Surrogate-model predictions

We ran estimated r2SCAN+rVV10 on the Cu (001)/TiSi2 (111) (C54 type) interface (remark: this method has passed no lab check, and failed one on pairs that react) and found that its work of separation W_sep is 2.93 J m-2.
When C2/m Nb6C5(11-1) on I4/mmm PbF4(001) is calculated with estimated r2SCAN+rVV10 (remark: this method failed a lab check: work of separation), the work of separation W_sep is 6.38 J m-2.
When a TiN (100) (Fm-3m)/YbSi2 (10-11) (P6/mmm) junction is calculated with estimated r2SCAN+rVV10, the work of separation W_sep is 1.15 J m-2.
When a Ru (0001) (P63/mmc)/VIr3 (111) (Pm-3m) junction is calculated with estimated r2SCAN+rVV10, the work of separation W_sep is 6.25 J m-2.
When a Fe3Al (100) (Fm-3m)/Pd13Te3 (100) (Fd-3m) junction is calculated with estimated r2SCAN+rVV10, the work of separation W_sep is 3.65 J m-2.
When a Cr5B3 (112) (I4/mcm)/La (111) (Fm-3m) junction is calculated with estimated r2SCAN+rVV10, the work of separation W_sep is 3.53 J m-2.
When a GdSb (100) (Fm-3m)/YCu5 (0001) (P6/mmm) junction is calculated with estimated r2SCAN+rVV10, the work of separation W_sep is 1.95 J m-2.
When an Y4C5 (110) (Pbam)/Ni2Si (100) (Pnma) junction is calculated with estimated r2SCAN+rVV10, the work of separation W_sep is 2.98 J m-2.
When a SrHfO3 (010) (Pnma)/Bi2O2Se (103) (I4/mmm) junction is calculated with estimated r2SCAN+rVV10, the work of separation W_sep is 1.19 J m-2.
When an Ag (100) (Fm-3m)/TlInSe2 (110) (I4/mcm) junction is calculated with estimated r2SCAN+rVV10 (remark: this method failed a lab check: work of separation), the work of separation W_sep is 1.04 J m-2.
We ran estimated r2SCAN+rVV10 on CuZn(110) on MoN(0001) (δ-MoN structure) (remark: this method has passed no lab check, and failed one on pairs that react) and found that its work of separation W_sep is 2.37 J m-2.
When a MgPd (100) (Pm-3m)/BiPO4 (10-10) (P3121) junction is calculated with estimated r2SCAN+rVV10 (remark: this method failed a lab check: work of separation), the work of separation W_sep is 1.72 J m-2.
When a NiSi (011) (Pnma)/LiPd (10-11) (P-6m2) junction is calculated with estimated r2SCAN+rVV10, the work of separation W_sep is 2.67 J m-2.
We ran estimated r2SCAN+rVV10 on a TiAl3 (101) (I4/mmm)/Bi2MgO6 (100) (P42/mnm) junction (remark: this method failed a lab check: work of separation) and found that its work of separation W_sep is 5.59 J m-2.
We ran estimated r2SCAN+rVV10 on P63/mmc Ti2GaC(10-10) on P63/mmc Hf2S(0001) and found that its work of separation W_sep is 2.64 J m-2.
We ran estimated r2SCAN+rVV10 on a ScS (100) (Fm-3m)/In2O3 (100) (Ia-3) junction (remark: this method failed a lab check: work of separation) and found that its work of separation W_sep is 1.27 J m-2.